Output of a DFT surrogate for known or invented materials (not first-principles results)

ML-r2SCAN run on Al2Ca2Si3Sn3Y2 in P-3m1 finished: formation enthalpy = -0.55 eV atom⁻¹
ML-r2SCAN run on Ca3Zn4Ga7 in Immm finished: estimated VBM–CBM gap = 0.00 eV
ML-r2SCAN run on Mg2PtSr (010) surface in Cmcm finished: work function φ = 2.41 eV
ML-r2SCAN+rVV10 run on R-3m BaNiF6(11-20) on Fm-3m CaO(100) (remark: this method failed a lab check) finished: work of separation = 0.74 J m-2
ML-r2SCAN+rVV10 run on film of Zr5Si3 (10-11) on SrBi2O4 (100) (remark: this method failed a lab check) finished: work of separation = 1.68 J m-2
ML-r2SCAN+rVV10 run on Mo(110) on Ta2O5(110) (B-type pentoxide structure) (remark: this method failed a lab check) finished: work of separation = 1.70 J m-2
ML-r2SCAN and r2SCAN+rVV10 run on AlPS3Se7 in P1 finished: high-frequency dielectric constant ε_∞ = 5.66
ML-r2SCAN+rVV10 run on Zn0.22Fe0.16P0.11Se0.51 glass (remark: a learned potential made the glass) finished: formation energy per atom (E_form) = -0.44 eV atom⁻¹
ML-HSE06, on the structure from r2SCANh run on Ag4NbO20Ta7 in Pnn2 finished: electronic contribution to the relative permittivity at the HSE06 level = 6.38
ML-r2SCAN with hybrid band edges run on a-Zr0.8Ta0.2O2.1/4H-SiC heterojunction (remark: a learned potential made the glass; this method failed a lab check) finished: conduction band discontinuity ΔE_c (positive if higher in Zr0.8Ta0.2O2.1) = 0.30 eV
ML-r2SCAN run on Hf2InZr (107) surface in I4/mmm finished: Cl adsorption energy (r2SCAN) = -2.90 eV
ML-HSE06 with spin–orbit coupling run on Al0.125Ga0.875As0.25P0.75/Si0.0625Ge0.8125Sn0.125, pseudomorphic on GaAs(001) (remark: this method failed a lab check) finished: conduction band discontinuity ΔE_c (positive if higher in Si0.0625Ge0.8125Sn0.125) = -0.13 eV